Surrogate-model predictions

Immm Ti3B4(001) on I41/amd LuPO4(110) | estimated r2SCAN+rVV10 (remark: this method failed a lab check: work of separation) | work of separation (WoS): 1.4 J m-2
TbZn(100) (Pm3̄m) on Co₂MnGe(100) (Fm3̄m) | estimated r2SCAN+rVV10 | work of separation (WoS): 4 J m-2
Rb₂HgO₂(001) (I4/mmm) on ruthenium diphosphide (101) (Pnnm) | estimated r2SCAN+rVV10 | work of separation (WoS): 0.4 J m-2
Fm-3m HfN(100) on P63/mmc Be(10-10) | estimated r2SCAN+rVV10 | work of separation (WoS): 2.5 J m-2
Fdd2 Ba3P4(110) on Fm-3m PbS(110) | estimated r2SCAN+rVV10 | work of separation (WoS): 0.9 J m-2
molybdenum monocarbide (112̄0) (P6̄m2) on lanthanum monosulfide (100) (Fm3̄m) | estimated r2SCAN+rVV10 | work of separation (WoS): 2.1 J m-2
zirconium dihydride (101) (I4/mmm) on ScAl₃N₄(010) (Cm) [wurtzite (11-20)] | estimated r2SCAN+rVV10 (remark: this method failed a lab check: work of separation) | work of separation (WoS): 1.5 J m-2
lanthanum monoselenide (100) (Fm3̄m) on magnesium tantalate (100) (P4₂/mnm) | estimated r2SCAN+rVV10 (remark: this method failed a lab check: work of separation) | work of separation (WoS): 1 J m-2